NiInS2 in I212121, at 300 K by ML-r2SCAN meta-GGA → median lifetime of the phonons responsible for heat conduction 14.7 ps
Rb₂KBP₂ in C2/m, No. 12, temperature: 300 K by ML-r²SCAN+rVV10 → median heat-carrier speed 1.70 km s⁻¹